Estimated by a model fitted to DFT

## film of Ni3Se2(10-11) on LiBr(100)
estimated r2SCAN+rVV10 results
remark: this method failed a lab check: work of separation
work of separation: 0.32 J/m²

## film of Ni5Ge3(110) on Zr(10-10)
estimated r2SCAN+rVV10 results
work of separation: 4.26 J/m²

## film of In2Ge2O7(110) on GdTaO4(010)
estimated r2SCAN+rVV10 results
work of separation: 2.23 J/m²

## Y(0001)/Ni2Si(101) (Co2Si type)
estimated r2SCAN+rVV10 results
remark: this method has passed no lab check, and failed one on pairs that react
work of separation: 3.63 J/m²

## film of TbTe(100) on Li2PdO2(001)
estimated r2SCAN+rVV10 results
remark: this method failed a lab check: work of separation
work of separation: 0.76 J/m²

## film of Au(111) on AuSn4(001)
estimated r2SCAN+rVV10 results
work of separation: 1.46 J/m²

## film of Co2MnAl(100) on InGaAs2(100) [zincblende (110)]
estimated r2SCAN+rVV10 results
remark: this method failed a lab check: work of separation
work of separation: 2.29 J/m²

## P-421c Pd4Se(001) on Fd-3m Bi2Ir2O7(100)
estimated r2SCAN+rVV10 results
work of separation: 2.3 J/m²

## film of Rb2PtCl6(111) on AlN(0001)B
estimated r2SCAN+rVV10 results
work of separation: 0.88 J/m²

## film of FeAl3Si2(110) on LaCuO2(11-20)
estimated r2SCAN+rVV10 results
remark: this method failed a lab check: work of separation
work of separation: 1.28 J/m²

## film of Nb6C5(11-1) on YAg(110)
estimated r2SCAN+rVV10 results
work of separation: 3.47 J/m²

## film of Nb5B6(010) on CoB(001)
estimated r2SCAN+rVV10 results
work of separation: 4.93 J/m²

## film of Ir2Si(100) on AlTi4N3(0001)
estimated r2SCAN+rVV10 results
work of separation: 5.89 J/m²

## film of Pt2Si(112) on BaSiF6(11-20)
estimated r2SCAN+rVV10 results
remark: this method failed a lab check: work of separation
work of separation: 0.28 J/m²

## film of YMg(110) on InGaSb2(100) [zincblende (110)]
estimated r2SCAN+rVV10 results
remark: this method failed a lab check: work of separation
work of separation: 1.69 J/m²

## film of Ag(111) on MnSb(10-10)
estimated r2SCAN+rVV10 results
work of separation: 1.39 J/m²

## film of Ba2ZnO3(001) on Sr3As4(110)
estimated r2SCAN+rVV10 results
work of separation: 1.2 J/m²

## film of MgB2(0001) on Co2FeAl(110)
estimated r2SCAN+rVV10 results
work of separation: 4.82 J/m²

## film of PtGe2(110) on tetragonal ZrO2(100)
estimated r2SCAN+rVV10 results
remark: this method failed a lab check: work of separation
work of separation: 0.84 J/m²

## film of Pd3B(110) on CoPt(001)
estimated r2SCAN+rVV10 results
work of separation: 3.94 J/m²

## film of YGe3(010) on LaLuO3(100)
estimated r2SCAN+rVV10 results
remark: this method failed a lab check: work of separation
work of separation: 1.56 J/m²

## film of BaAgP(10-10) on Te(10-10)
estimated r2SCAN+rVV10 results
work of separation: 0.75 J/m²

## film of BaAg5(10-10) on CuBSe2(110)
estimated r2SCAN+rVV10 results
remark: this method failed a lab check: work of separation
work of separation: 0.97 J/m²

## film of CuGaS2(101) on CaZrO3(001)
estimated r2SCAN+rVV10 results
work of separation: 0.91 J/m²

## Bi(0001)/OsO2(110) (rutile type)
estimated r2SCAN+rVV10 results
remark: this method has passed no lab check, and failed one on pairs that react
work of separation: 0.98 J/m²

## film of Ni(111) on LaPb3(110)
estimated r2SCAN+rVV10 results
work of separation: 2.37 J/m²

## La(111)/SrMoO4(001) (scheelite type)
estimated r2SCAN+rVV10 results
remark: this method failed a lab check: a work of adhesion's change between two substrates
work of separation: 1.52 J/m²

## film of TaON(100) on CaZn2P2(0001)
estimated r2SCAN+rVV10 results
work of separation: 0.64 J/m²

## film of tetragonal ZrO2(100) on rhombohedral Ga2O3(01-12)
estimated r2SCAN+rVV10 results
work of separation: 2 J/m²

## film of PdTe(10-10) on CuMnAs(001)
estimated r2SCAN+rVV10 results
work of separation: 1.83 J/m²

## film of Co2AlSi2(11-20) on NdGa2(10-11)
estimated r2SCAN+rVV10 results
work of separation: 2.48 J/m²

## film of Au(111) on Ti2O3(0001)
estimated r2SCAN+rVV10 results
work of separation: 2.26 J/m²